Every entry in this file is a machine-learned estimate of what the listed functional would return, not a calculated or measured result. Some random noise has been added.

For the interface between TiAl(101) and Al-ended 211 MAX-type Ti2AlN(0001) containing 1.1e15 atoms/cm² of Cl (remark: this method has passed no lab check, and failed one on pairs that react), the surrogate r2SCAN+rVV10 separation energy per unit area (after relaxation, impurity kept on the side that minimizes the energy) is 0.9 J/m2.
The surrogate r2SCAN prediction for the relaxed adhesion energy (work per area to split the interface, minimized over which surface keeps the impurity) of the In(101)/lithium niobate-type LiNbO3(11-20) interface with H at an areal density of 4.9 nm^-2 (remark: not checked against measurements) is 0.5 J/m2.
The surrogate r2SCAN+rVV10 prediction for the relaxed separation energy per unit area of a layer of Sn(100) on a substrate of ZrSiO4(100) (zircon structure) with 5.1e14 atoms/cm² of O sandwiched between them (remark: this method failed a lab check: a work of adhesion's change between two substrates) is 1.27 J/m2.
For the Fe(110)/CaO(001) (rock salt structure) boundary decorated with 3.5 atoms/nm² of Cr (remark: not checked against measurements), the surrogate r2SCAN film-substrate work of separation (including relaxation, with the impurity remaining on the surface where it is more stable) is 1.9 J/m².
Within surrogate r2SCAN, the relaxed work of separation (cost per unit area of detaching the film, with the impurity on the more favourable face) for the CuAu(101)/Ti-ended TiB2(0001) (aluminium diboride structure) stack with S at a dose of 6.3e14 cm^-2 between the layers (remark: not checked against measurements) comes to 0.4 J/m².
The surrogate r2SCAN+rVV10 data give the relaxed work of adhesion for the Mo(110)/Ti-ended PbTiO3(100) (tetragonal perovskite structure) interface with 7.7 atoms/nm² of N (remark: this method failed a lab check: a work of adhesion's change between two substrates) as 1.4 J/m2.
Next is the Al(001)/rock salt-type HfC(110) boundary decorated with C at a dose of 8.8e14 cm^-2 (remark: this method has passed no lab check, and failed one on pairs that react), where surrogate r2SCAN+rVV10 puts the film-substrate work of separation (including relaxation, with the impurity remaining on the surface where it is more stable) at 2.1 J/m².
The surrogate r2SCAN+rVV10 prediction for the relaxed separation energy per unit area of the Cu(111)/MoB2(10-14) (rhombohedral MoB2 structure) junction incorporating 1/4 ML of Mg (remark: this method has passed no lab check, and failed one on pairs that react) is about 2.3 J/m².
The surrogate r2SCAN+rVV10 value of the work of separation (relaxed separated slabs minus the joined interface, per unit area, with the impurity on its preferred side) for an interface holding F at 10.8 atoms per nm² between Sn(100) and ZrSiO4(101) (zircon structure) (remark: this method failed a lab check: a work of adhesion's change between two substrates) is 1.59 J/m2.
For TiN(001) on molybdenum disilicide-type WSi2(001) with B at an areal density of 7.3 nm^-2 between them (remark: this method has passed no lab check, and failed one on pairs that react), surrogate r2SCAN+rVV10 gives the work of separation as 2.2 J/m2.
We consider the Sn(100)/Ni2B(101) (CuAl2 structure) boundary decorated with Cl impurities at 1.1e15 cm⁻² (remark: not checked against measurements), for which the surrogate r2SCAN relaxed film-substrate work of separation is 0.5 J/m2.
The surrogate r2SCAN+rVV10 prediction for the interfacial work of separation (both surfaces relaxed, impurity retained by the one that binds it more strongly) of TaN(110) (rock salt structure) coated with NiAl(110), with Mg at a dose of 6.1e14 cm^-2 at the boundary (remark: this method has passed no lab check, and failed one on pairs that react) is 2.5 J/m2.
